According to ML-r2SCAN, Sr3Sc2Hf5N10(100) (C2/m, monoclinic) has a workfunction of 1.97 eV.